Machine-learning estimates for materials that may not exist.

ML-r2SCAN with HSE06's shift predicts that amorphous Zr95P5 oxide (remark: a learned potential made the glass; this method failed a lab check) has an estimated Tauc gap of 5.07 eV.

ML-r2SCAN+rVV10 predicts that Ba2PN2SCl (Cm) has an electron effective mass of 0.75 m0.

ML-r2SCAN with HSE06's shift predicts that amorphous Ti–Hf–Nb–O (13.4 at.% Ti, 9.9 at.% Hf, 8.6 at.% Nb and 68.1 at.% O) (remark: a learned potential made the glass; this method failed a lab check) has an estimated Tauc gap of 4.16 eV.

ML-r2SCAN+rVV10 predicts that P6/mmm YCo5(10-10) on R-3 CaPtF6(01-12) (remark: this method failed a lab check) has a work of separation of 4.49 J/m^2.

ML-r2SCAN+rVV10 gives amorphous Si–Sc–Zr–O (24.2 at.% Si, 7.3 at.% Sc, 3.1 at.% Zr and 65.5 at.% O) (remark: a learned potential made the glass) a mass density (ρ) of 2.78 g/cc.

ML-DFT-r2SCAN gives Al8ZnMn2Ti4Mg (P4/mmm) an ω_p of 3.09 eV.

ML-PBEsol+SOC gives CrVB4 (P6/mmm) a bulk resistivity at room temperature of 18.7 μΩ·cm.

ML-r2SCAN+rVV10 with HSE06 band edges predicts that a Ge monovacancy in Ca2GeSe4 (Ama2) (remark: further charges may be stable) has a (1+/0) level relative to the valence band maximum of 1.28 eV.

ML-r2SCAN+rVV10 predicts that Rb3Pa2PuTe6 (C2/m) (remark: without LO-TO splitting) has a top zone-centre optical mode of 147 cm⁻¹.

ML-DFT-r2SCAN gives Pd2MoTe4 (C2/m) (remark: without LO-TO splitting) a top zone-centre optical mode of 199 cm⁻¹.

ML-DFT-r2SCAN predicts that a (10-1)-oriented TmY7Sr16Sb8O48 surface (P2_1/c) has a surface energy per unit area of 1.36 J/m^2.

ML-DFT-r2SCAN gives CaZr2Ga3AgF16 (P3) an electronic part of the relative permittivity at the r²SCAN level of 2.60.

ML-r2SCAN with HSE06 band edges gives antisite Se on the Mg sublattice in ordered Cd0.125Mg0.875Se (F-43m) (in the growth that favours it most) (remark: further charges may be stable) a midgap formation energy of 1.71 eV.

ML-DFT-r2SCAN gives a dilute Zn solute in Ti (P6_3/mmc) a ΔH_sol (elemental solute reference) of -0.25 eV.

ML-DFT-r2SCAN predicts that Ag3SiS4 (I-42m) has a bulk resistivity at room temperature of 137 μΩ·cm.

ML-DFT-r2SCAN predicts that PdAg2Ca2F8 (C2/c) (remark: without LO-TO splitting) has a top zone-centre optical mode of 493 cm⁻¹.

ML-DFT-r2SCAN gives Ag5TeO5 (C2/m) a formation enthalpy of -0.46 eV per atom.

ML-DFT-HSE06 gives AgAc2S (Cmcm) an estimated band gap of 0.00 eV.

ML-DFT-r2SCAN predicts that YAsS (P6/mmm) has a bulk modulus K of 83 GPa.

ML-DFT-r2SCAN gives Ni2Re (Immm) an estimated band gap of 0.00 eV.

ML-HSE06+SOC gives GaSb/In0.3125Al0.6875As0.75Sb0.25 on GaSb(001) (remark: this method failed a lab check) a valence band offset of GaSb with respect to In0.3125Al0.6875As0.75Sb0.25 of 0.55 eV.

ML-DFT-HSE06 gives the (11-20) surface of La3ZnInS7 (P63) (from the bulk band edges) an ionization energy of 5.04 eV.

ML-r2SCAN+rVV10 gives monolayer BiOCl on CoSi2(110) a W_ad (unrelaxed) of 0.27 J/m^2.

ML-DFT-r2SCAN predicts that a (20-1)-oriented Al7Ge3 surface (C2/m) has a surface energy per unit area of 0.67 J/m^2.

ML-r2SCAN+U gives Ni5Co3Sc2As3O24 (P3m1) (remark: without LO-TO splitting) a top zone-centre optical mode of 821 cm⁻¹.

ML-r2SCAN+rVV10 gives amorphous Si–Ge–O–N (30.2 at.% Si, 5.8 at.% Ge, 48 at.% O and 16 at.% N) (remark: a learned potential made the glass) a formation energy per atom of -2.23 eV per atom.

ML-r2SCAN+rVV10 gives amorphous Ta–Al–O (25.6 at.% Ta, 4.2 at.% Al and 70.2 at.% O) (remark: a learned potential made the glass) a Young's modulus of 92 GPa.

ML-r2SCAN+rVV10 gives MgAl2F8 (P321) a hole effective mass of 11.8 m0.

ML-r2SCAN+rVV10 with HSE06 band edges predicts that TiS2/WSi2N4 monolayer (remark: this method failed a lab check) has an n-type Schottky barrier of 2.38 eV.

ML-r2SCAN+rVV10 gives amorphous SiTeSe (atomic ratio Si:Te:Se = 43:32:25) (remark: a learned potential made the glass) a Young's modulus of 21.3 GPa.

ML-r2SCAN with HSE06 band edges predicts that a ZrPt3/AlGaN2(000-1) stack (remark: this method failed a lab check) has an n-type Schottky barrier of 2.33 eV.

ML-DFT-r2SCAN gives a Pt3Sr gate electrode on a-Al2O3 (remark: a learned potential made the glass; this method failed a lab check) an effective work function of the metal on the dielectric of 3.78 eV.